Learned estimates of DFT results (not simulated directly)

ML-hybrid DFT (HSE06) run on Se60Ge27S13 glass (remark: a learned potential made the glass) finished: estimated band gap excluding tail states = 2.47 eV